Machine-learning estimates, not calculations

Q: What does ML-predicted HSE06 give for Cl replacing C complexed with Mn replacing C in 4H-carborundum (remark: shallow levels aren't counted)?
A: The E(+2/+3) - E_VBM is 0.81 eV.

Q: What does surrogate HSE06 give for B replacing La complexed with vanadium in an interstitial position in hexagonal lanthanum sesquioxide (P3̄m1, #164) (remark: shallow levels aren't counted)?
A: The E(−1/0) - E_VBM is 4.31 eV.

Q: What does ML-estimated HSE06 give for interstitial Fe next to interstitial H in monoclinic HfO2 (P21/c) (remark: shallow levels aren't counted)?
A: The E(−1/0) - E_VBM is 4.21 eV.

Task: estimate the ML-predicted HSE06 result for Li replacing Ti complexed with N in an interstitial position in rutile titanium(IV) oxide (P4₂/mnm, #136) (remark: shallow levels aren't counted).
Answer: E(−2/−1) - E_VBM 1.79 eV

Q: What does ML-HSE06 give for Sn replacing Ge complexed with Cl in an interstitial position in rutile germanium(IV) oxide (P4₂/mnm, #136) (remark: shallow levels aren't counted)?
A: The E(−1/+1) - E_VBM is 2.95 eV.

Q: What does estimated HSE06 give for As replacing Sb complexed with F in an interstitial position in gallium(III) antimonide (remark: shallow levels aren't counted)?
A: The E(−1/+1) - E_VBM is 0.13 eV.

Task: estimate the ML-HSE06 result for Ag on Al's site next to N on O's site in alpha-Al2O3 (R-3c) (remark: shallow levels aren't counted).
Answer: E(−3/−2) - E_VBM 4.39 eV

Q: What does surrogate HSE06 give for Ga replacing Zr complexed with a Zr vacancy defect in monoclinic zirconium(IV) oxide (P2₁/c, #14) (remark: shallow levels aren't counted)?
A: The E(−3/−1) - E_VBM is 2.08 eV.

Q: What does surrogate HSE06 give for Sb replacing Si complexed with Sr replacing Si in α-quartz silicon(IV) oxide (P3₂21, #154) (remark: shallow levels aren't counted)?
A: The E(0/+1) - E_VBM is 1.91 eV.

Task: estimate the ML-estimated HSE06 result for As replacing Ge complexed with Hf replacing Si in zinc-blende Si₀.₅Ge₀.₅ (ordered alloy structure) (remark: shallow levels aren't counted).
Answer: E(0/+1) - E_VBM 1.04 eV

Q: What does ML-HSE06 give for C in an interstitial position complexed with H in an interstitial position in monoclinic gallium sesquioxide (remark: shallow levels aren't counted)?
A: The E(+1/+2) - E_VBM is 2.47 eV.

Task: estimate the estimated HSE06 result for As replacing O complexed with S replacing O in bixbyite diindium trioxide (remark: shallow levels aren't counted).
Answer: E(+3/+5) - E_VBM 0.94 eV